ML-r²SCAN+rVV10 gives (ZrO2)0.883(La2O3)0.117 glass (remark: a learned potential made the glass) a density of 5.67 g/cm³.